| Crystal | Theory | Remark | Threshold voltage shift [V] |
|---|---|---|---|
| a-SiO2/(Ce,Ag)Ox/a-HfO2 (Ce:Ag = 75:25 in the interlayer) | ML-r2SCAN | a learned potential made the glass; this method failed a lab check; the HfO2 is largely crystalline | -0.571 |
| a-SiO2/(Be,Ho)Ox/a-HfO2 (Be:Ho = 75:25 in the interlayer) | ML-r2SCAN | a learned potential made the glass; this method failed a lab check; the HfO2 is largely crystalline | -0.066 |
| a-SiO2/(La,Ti)Ox/a-HfO2 (La:Ti = 75:25 in the interlayer) | ML-r2SCAN | a learned potential made the glass; this method failed a lab check; the HfO2 is largely crystalline | -0.496 |
| amorphous SiO2/HfO2 stack with an oxide layer whose cations are 50% boron and 50% protactinium at a combined areal density of 3.6×10¹⁴ cm⁻² | ML-r2SCAN | a learned potential made the glass; this method failed a lab check; the HfO2 is largely crystalline | -0.238 |
| amorphous SiO2/HfO2 with an oxide layer of 50% Ca and 50% Ge | ML-r2SCAN | a learned potential made the glass; this method failed a lab check; the HfO2 is largely crystalline | -0.467 |
| a-SiO2/(Sc,In)Ox/a-HfO2 (Sc:In = 75:25 in the interlayer) | ML-r2SCAN | a learned potential made the glass; this method failed a lab check; the HfO2 is largely crystalline | -0.115 |
| amorphous SiO2/HfO2 stack with an oxide layer whose cations are 50% calcium and 50% zirconium at a combined areal density of 10.9×10¹⁴ cm⁻² | ML-r2SCAN | a learned potential made the glass; this method failed a lab check; the HfO2 is largely crystalline | -0.494 |
| a-SiO2/(Ta,Dy)Ox/a-HfO2 (Ta:Dy = 75:25 in the interlayer) | ML-r2SCAN | a learned potential made the glass; this method failed a lab check; the HfO2 is largely crystalline | -0.148 |
| amorphous SiO2/HfO2 with an oxide layer of 75% Ce and 25% Cs | ML-r2SCAN | a learned potential made the glass; this method failed a lab check; the HfO2 is largely crystalline | -0.714 |
| amorphous SiO2/HfO2 stack with an oxide layer whose cations are 50% indium and 50% cerium at a combined areal density of 3.6×10¹⁴ cm⁻² | ML-r2SCAN | a learned potential made the glass; this method failed a lab check; the HfO2 is largely crystalline | -0.342 |
| a-SiO2/(Zr,Sm)Ox/a-HfO2 (Zr:Sm = 75:25 in the interlayer) | ML-r2SCAN | a learned potential made the glass; this method failed a lab check; the HfO2 is largely crystalline | -0.192 |
| a-SiO2/(Ba,Al)Ox/a-HfO2 (Ba:Al = 75:25 in the interlayer) | ML-r2SCAN | a learned potential made the glass; this method failed a lab check; the HfO2 is largely crystalline | -1.076 |
| amorphous SiO2/HfO2 with an oxide layer of 50% Lu and 50% Th | ML-r2SCAN | a learned potential made the glass; this method failed a lab check; the HfO2 is largely crystalline | -0.285 |
| a-SiO2/(Ti,Ra)Ox/a-HfO2 (Ti:Ra = 75:25 in the interlayer) | ML-r2SCAN | a learned potential made the glass; this method failed a lab check; the HfO2 is largely crystalline | -0.479 |
| amorphous SiO2/HfO2 with an oxide layer of 50% P and 50% Sc | ML-r2SCAN | a learned potential made the glass; this method failed a lab check; the HfO2 is largely crystalline | -0.279 |
| a-SiO2/(La,Ta)Ox/a-HfO2 (La:Ta = 50:50 in the interlayer) | ML-r2SCAN | a learned potential made the glass; this method failed a lab check; the HfO2 is largely crystalline | -0.363 |